Estimates for ideal, clean interfaces

Calculations on I-42d ZnSnP2(100) covered by Cmc2_1 SrBi2Ta2O9(100) with surrogate r²SCAN+rVV10 yield an interface separation energy of 1.26 J/m². Calculations on Fm-3m VN(100) on Cmcm NiB(010) with surrogate r²SCAN+rVV10 yield an interface separation energy of 2.68 J/m². Calculations on R-3c LaCuO3(11-20) covered by Fm-3m Co2FeAl(110) with surrogate r²SCAN+rVV10 yield an interface separation energy of 3.2 J/m². With surrogate r²SCAN+rVV10, we obtain for Fm-3m NaI(100) covered by P6_3/mcm Ta5N6(10-10) (remark: this method failed a lab check: work of separation) an interface separation energy of 0.84 J/m². Calculations on P-6m2 WC(10-10) covered by P-42_1c Pd4Se(110) with surrogate r²SCAN+rVV10 yield an interface separation energy of 3.58 J/m². Calculations on Amm2 BaTiO3(010) covered by Pm-3m ScAl3(110) with surrogate r²SCAN+rVV10 (remark: this method failed a lab check: work of separation) yield an interface separation energy of 1.9 J/m². With surrogate r²SCAN+rVV10, we obtain for Cmcm Hf3AlN(001) covered by Pm-3m MgPd(111) an interface separation energy of 3.2 J/m². Calculations on I4/m Nb21S8(100) covered by I4_1md NbP(001) with surrogate r²SCAN+rVV10 yield an interface separation energy of 4.18 J/m². With surrogate r²SCAN+rVV10, we obtain for P6_422 TaSi2(10-11) covered by P-31m Ta2N(10-10) an interface separation energy of 3.79 J/m². Calculations on F-43m BeS(100) on Fm-3m BaSe(100) with surrogate r²SCAN+rVV10 yield an interface separation energy of 1.41 J/m². With surrogate r²SCAN+rVV10, we obtain for Fm-3m TaN(100) covered by Pm-3m TaIr3(110) an interface separation energy of 4.01 J/m². Calculations on Pbcn W2C(010) covered by Pm-3m MgAg(111) with surrogate r²SCAN+rVV10 yield an interface separation energy of 3.1 J/m². With surrogate r²SCAN+rVV10, we obtain for Pm-3m Cu3Au(111) on P63/mmc NbSe2(0001) an interface separation energy of 1.32 J/m². Calculations on P63/mmc AlTi4N3(0001) on I4/mmm TiAl3(112) with surrogate r²SCAN+rVV10 yield an interface separation energy of 3.96 J/m². With surrogate r²SCAN+rVV10, we obtain for C2/m Nb6C5(110) covered by P6_3/mmc Ho(10-10) an interface separation energy of 4 J/m². Calculations on P6_3/mcm Zr5Al3C(10-10) covered by Pm-3m ScAl3(100) with surrogate r²SCAN+rVV10 yield an interface separation energy of 3.21 J/m². Calculations on I4/mmm La2BiO2(101) on Pnma Cr3C(011) with surrogate r²SCAN+rVV10 yield an interface separation energy of 2.38 J/m². With surrogate r²SCAN+rVV10, we obtain for F-43m GaSb(110) covered by I-43m Pd16S7(110) (remark: this method failed a lab check: work of separation) an interface separation energy of 1.98 J/m². Calculations on P4/mbm Hf3Si2(100) covered by P6_3/mmc Zn(0001) with surrogate r²SCAN+rVV10 yield an interface separation energy of 2.91 J/m². With surrogate r²SCAN+rVV10, we obtain for Pbcn W2C(010) on R-3m RbLuS2(10-14) (remark: this method failed a lab check: work of separation) an interface separation energy of 1.39 J/m². Calculations on R-3m RbTmS2(0001) covered by Cmcm AgCuS(001) with surrogate r²SCAN+rVV10 yield an interface separation energy of 0.62 J/m². Calculations on P63/mmc MnAs(10-10) on F-43m BeSe(110) with surrogate r²SCAN+rVV10 (remark: this method failed a lab check: work of separation) yield an interface separation energy of 0.31 J/m². With surrogate r²SCAN+rVV10, we obtain for Pm-3m Ni3Si(111) on Pm-3m LaCd(111) an interface separation energy of 2.66 J/m². With surrogate r²SCAN+rVV10, we obtain for Sr(111) on α-cristobalite-type SiO2(101) (remark: this method failed a lab check: a work of adhesion's change between two substrates) a work of interfacial separation per unit area of 0.33 J/m². Calculations on P63/mmc Zn(0001) on Pnma Co2Si(101) with surrogate r²SCAN+rVV10 yield an interface separation energy of 3.13 J/m². Calculations on P-31c Ti6O(0001) covered by Fm-3m Ca(111) with surrogate r²SCAN+rVV10 yield an interface separation energy of 2.19 J/m². Calculations on P63/mmc Dy(10-11) on Cmcm ZrSi2(021) with surrogate r²SCAN+rVV10 yield an interface separation energy of 2.83 J/m². Calculations on Pm-3m TbHg(100) on R-3m B6P(10-11) with surrogate r²SCAN+rVV10 (remark: this method failed a lab check: work of separation) yield an interface separation energy of 3.59 J/m². Calculations on Pnma SrCaGe(001) covered by Pm-3m ScAl3(100) with surrogate r²SCAN+rVV10 (remark: this method failed a lab check: work of separation) yield an interface separation energy of 1.31 J/m². With surrogate r²SCAN+rVV10, we obtain for P-43m Cu3VS4(110) covered by I-42m V3S(110) (remark: this method failed a lab check: work of separation) an interface separation energy of 1.53 J/m². Calculations on Pnma MoGe2(001) on P42/mnm MgSb2O6(001) with surrogate r²SCAN+rVV10 (remark: this method failed a lab check: work of separation) yield an interface separation energy of 3.17 J/m². Calculations on V(110) on PbO(001) with surrogate r²SCAN+rVV10 (remark: this method failed a lab check: a work of adhesion's change between two substrates) yield a work of interfacial separation per unit area of 0.88 J/m².